This document contains no calculations or measurements, only machine-learned estimates of what each named method would give. Some random noise has been added.

With ML-HSE, the total binding energy (energy released on assembling the neutral cluster from isolated neutral defects) for the Zn2C2V cluster in Ge is about 1.85 eV.
The ML-HSE result for the binding energy (isolated defects minus complex) for neutral pair from neutral constituents of Na on W's site next to interstitial W in 2H-WSe2 (P63/mmc) is 1.8 eV.
Based on ML-r²SCAN, the segregation energy per atom (most stable interface position minus a position inside the semiconductor) for the Gd3Si5/Si(110) interface with an extra Ta atom between lattice sites (remark: an idealized interface) is estimated at -3.2 eV.
Property: energy of segregation (dopant at the optimal interface site minus dopant in the semiconductor); system: the a-La2O3/Ge(001) heterointerface hosting one Be atom in place of a host Ge atom (remark: an idealized interface; a learned potential made the glass); ML-r²SCAN value: -2.0 eV.
